{"formula": "InAsP (P fraction 0.0625)–SiGe (Ge fraction 0.84375) heterointerface, pseudomorphic on In0.375Al0.625As(001)", "xc": "ML-HSE06 + SOC", "remark": "this method failed a lab check", "conduction band discontinuity ΔEc (positive if higher in the second layer) [eV]": 0.4}
{"formula": "Ge–GeSn (Sn fraction 0.03125) heterointerface, pseudomorphic on GaAs(110)", "xc": "ML-HSE06 + SOC", "remark": "this method failed a lab check", "conduction band discontinuity ΔEc (positive if higher in the second layer) [eV]": -0.1}
{"formula": "GaAsSb (Sb fraction 0.8125)–CdMgSe (Cd fraction 0.8125) heterointerface, pseudomorphic on GaSb(001)", "xc": "ML-HSE06 + SOC", "remark": "this method failed a lab check", "conduction band discontinuity ΔEc (positive if higher in the second layer) [eV]": -0.2}
{"formula": "In0.1875Al0.8125Sb/InSb on InAs(001)", "xc": "ML-HSE06 + SOC", "remark": "this method failed a lab check", "conduction band discontinuity ΔEc (positive if higher in the second layer) [eV]": -0.6}
{"formula": "Zn0.375Mg0.625Se0.375Te0.625–AlAs heterointerface, pseudomorphic on InP(110)", "xc": "ML-HSE06 + SOC", "remark": "this method failed a lab check", "conduction band discontinuity ΔEc (positive if higher in the second layer) [eV]": -0.2}
{"formula": "In0.625Ga0.375As0.6875P0.3125–In0.875Ga0.125As0.6875P0.3125 heterointerface, pseudomorphic on InP(001)", "xc": "ML-HSE06 + SOC", "remark": "this method failed a lab check", "conduction band discontinuity ΔEc (positive if higher in the second layer) [eV]": -0.1}
{"formula": "Al0.4375Ga0.5625As0.5Sb0.5/Hg0.375Mg0.625S0.4375Se0.5625 on In0.25Al0.75As(001)", "xc": "ML-HSE06 + SOC", "remark": "this method failed a lab check", "conduction band discontinuity ΔEc (positive if higher in the second layer) [eV]": -0.9}
{"formula": "AlGaAs (Al fraction 0.5625)–GaAsP (P fraction 0.4375) heterointerface, pseudomorphic on GaAs(110)", "xc": "ML-HSE06 + SOC", "remark": "this method failed a lab check", "conduction band discontinuity ΔEc (positive if higher in the second layer) [eV]": -0.2}
{"formula": "ZnSSe (Se fraction 0.5625)–Si0.09375Ge0.78125Sn0.125 heterointerface, pseudomorphic on Ge0.875Sn0.125(001)", "xc": "ML-HSE06 + SOC", "remark": "this method failed a lab check", "conduction band discontinuity ΔEc (positive if higher in the second layer) [eV]": -0.2}
{"formula": "In0.5625Ga0.4375As0.0625Sb0.9375/In0.125Ga0.875As0.8125P0.1875 on In0.25Ga0.75As(001)", "xc": "ML-HSE06 + SOC", "remark": "this method failed a lab check", "conduction band discontinuity ΔEc (positive if higher in the second layer) [eV]": -0.1}
{"formula": "GaSb–AlP heterointerface, pseudomorphic on GaSb(001)", "xc": "ML-HSE06 + SOC", "remark": "this method failed a lab check", "conduction band discontinuity ΔEc (positive if higher in the second layer) [eV]": -0.5}
{"formula": "AlGaAs (Al fraction 0.875)–AlP heterointerface, pseudomorphic on GaP(001)", "xc": "ML-HSE06 + SOC", "remark": "this method failed a lab check", "conduction band discontinuity ΔEc (positive if higher in the second layer) [eV]": -0.2}
{"formula": "MgSe–In0.4375Al0.375Ga0.1875Sb heterointerface, pseudomorphic on In0.25Al0.75Sb(001)", "xc": "ML-HSE06 + SOC", "remark": "this method failed a lab check", "conduction band discontinuity ΔEc (positive if higher in the second layer) [eV]": -0.1}
{"formula": "AlGaAs (Al fraction 0.375)–As heterointerface, pseudomorphic on GaAs(110)", "xc": "ML-HSE06 + SOC", "remark": "this method failed a lab check", "conduction band discontinuity ΔEc (positive if higher in the second layer) [eV]": -0.4}
{"formula": "InAs0.3125P0.6875/Al0.625Ga0.375As0.5Sb0.5 on InP(001)", "xc": "ML-HSE06 + SOC", "remark": "this method failed a lab check", "conduction band discontinuity ΔEc (positive if higher in the second layer) [eV]": 0.9}
{"formula": "GaAsSb (Sb fraction 0.3125)–InAlP (In fraction 0.5625) heterointerface, pseudomorphic on InP(001)", "xc": "ML-HSE06 + SOC", "remark": "this method failed a lab check", "conduction band discontinuity ΔEc (positive if higher in the second layer) [eV]": 0.4}
{"formula": "In0.5625Ga0.4375As0.9375P0.0625–InGaP (In fraction 0.8125) heterointerface, pseudomorphic on InP(001)", "xc": "ML-HSE06 + SOC", "remark": "this method failed a lab check", "conduction band discontinuity ΔEc (positive if higher in the second layer) [eV]": 0.3}
{"formula": "In0.25Ga0.75As0.8125Sb0.1875–InAlP (In fraction 0.375) heterointerface, pseudomorphic on GaAs(001)", "xc": "ML-HSE06 + SOC", "remark": "this method failed a lab check", "conduction band discontinuity ΔEc (positive if higher in the second layer) [eV]": 0.2}
{"formula": "InGaAs (In fraction 0.3125)–GaAsP (P fraction 0.375) heterointerface, pseudomorphic on GaAs(110)", "xc": "ML-HSE06 + SOC", "remark": "this method failed a lab check", "conduction band discontinuity ΔEc (positive if higher in the second layer) [eV]": 0.4}
{"formula": "In0.125Ga0.875As0.5P0.5–AlGaP (Al fraction 0.625) heterointerface, pseudomorphic on GaAs(001)", "xc": "ML-HSE06 + SOC", "remark": "this method failed a lab check", "conduction band discontinuity ΔEc (positive if higher in the second layer) [eV]": -0.3}
{"formula": "In0.5Ga0.5As0.4375P0.5625–InAs heterointerface, pseudomorphic on Al0.5625Ga0.4375Sb(001)", "xc": "ML-HSE06 + SOC", "remark": "this method failed a lab check", "conduction band discontinuity ΔEc (positive if higher in the second layer) [eV]": -0.3}
{"formula": "In0.5625Al0.0625Ga0.375As/In0.3125Al0.6875As0.875P0.125 on InP(001)", "xc": "ML-HSE06 + SOC", "remark": "this method failed a lab check", "conduction band discontinuity ΔEc (positive if higher in the second layer) [eV]": 0.8}
{"formula": "ZnSTe (Te fraction 0.5)–In0.3125Al0.6875As0.5Sb0.5 heterointerface, pseudomorphic on GaAs(001)", "xc": "ML-HSE06 + SOC", "remark": "this method failed a lab check", "conduction band discontinuity ΔEc (positive if higher in the second layer) [eV]": -0.3}
{"formula": "GaAsSb (Sb fraction 0.875)–AlGaSb (Al fraction 0.1875) heterointerface, pseudomorphic on InAs(001)", "xc": "ML-HSE06 + SOC", "remark": "this method failed a lab check", "conduction band discontinuity ΔEc (positive if higher in the second layer) [eV]": 0.3}